Please note that all values here are machine-learned estimates of the indicated method's results, not actual calculations or measurements. Some random noise has been added.

ML-estimated r2SCAN puts the interfacial segregation energy (energy at the preferred interface site, taking the semiconductor interior as zero) for S substituting for Ge at the interface between amorphous Lu2O3 and Ge(001) (remark: an idealized interface; a learned potential made the glass) at -0.36 eV.
For the segregation energy per atom (most stable interface position minus a position inside the semiconductor) of Sb substituting for Si placed at the Hf5Ge3-on-SiGe(110) interface (remark: an idealized interface), ML-estimated r2SCAN yields about -0.7 eV.
As for the Al/Si(111) interface with Bi at a site normally held by Si (remark: an idealized interface), the segregation energy (final minus initial energy as the dopant leaves the semiconductor interior for the best interface site) with ML-estimated r2SCAN comes out at -0.7 eV.
We consider one Fe atom in an interstitial position located at the Si(001)/Cu boundary (remark: an idealized interface), for which the ML-estimated r2SCAN best-site segregation energy is -2.32 eV.
For the bulk-to-interface segregation energy for the Pt3Sn/Ge(110) heterointerface hosting interstitial Pt (remark: an idealized interface), the ML-estimated r2SCAN value is about -3.1 eV.
The short answer is that the ML-estimated r2SCAN energy of segregation (dopant at the optimal interface site minus dopant in the semiconductor) for Zr at an interstitial site at the interface that Si(111) forms with Y2In (remark: an idealized interface) is about -2.27 eV.
This section concerns substitutional Mg at the interface of MoSi2 (MoSi2 type) on Ge(111) (remark: an idealized interface), whose dopant segregation energy (positive if the dopant prefers the semiconductor interior to every interface site) in ML-estimated r2SCAN is -1.23 eV.
Within the ML-estimated r2SCAN approximation, the dopant segregation energy (positive if the dopant prefers the semiconductor interior to every interface site) for the amorphous Sc0.6La0.4O1.5/Si(001) interface with an interstitial Pd atom (remark: an idealized interface; a learned potential made the glass) takes the value -0.17 eV.
Our ML-estimated r2SCAN estimate of the bulk-to-interface transfer energy (dopant energy at the best interface site minus that in the semiconductor) for the Ti interstitial at the junction of ScNiSi and Si(001) (remark: an idealized interface) is about -0.99 eV.
The ML-estimated r2SCAN interfacial dopant segregation energy for a single C atom replacing Si at the NbCr2/Si(111) interface (remark: an idealized interface) is -0.97 eV.
Next is one Al atom in an interstitial position at the Si(110) face beneath a layer of Re (remark: an idealized interface), where ML-estimated r2SCAN puts the interface segregation energy at -2.28 eV.
The table lists the ML-estimated r2SCAN dopant segregation energy (best interface site relative to the semiconductor interior, negative if the interface is preferred) for a single Pd interstitial in the interfacial region of ReSi (relaxed from COD 4124670)/Si(111) (remark: an idealized interface) as about -1.8 eV.
This section concerns an extra Ni atom between lattice sites at the interface that Si(001) forms with IrSn (remark: an idealized interface), whose segregation energy per atom (most stable interface position minus a position inside the semiconductor) in ML-estimated r2SCAN is -1.5 eV.
With ML-estimated r2SCAN, the segregation energy (dopant energy at the best interface site minus that inside the semiconductor) for an interstitial B atom in the interfacial region of Ti5Si3 (Mn5Si3 type)/SiGe(001) (remark: an idealized interface) is -4.6 eV.
Applied to the Zn-on-Ge substitution at the interface between ZrGe and Ge(111) (remark: an idealized interface), ML-estimated r2SCAN gives the best-site segregation energy as -0.8 eV.
At the ML-estimated r2SCAN level, the dopant segregation energy for P at a site normally held by Si at the interface of ScSb (relaxed from COD 1527139) on Si(001) (remark: an idealized interface) is -1.1 eV.
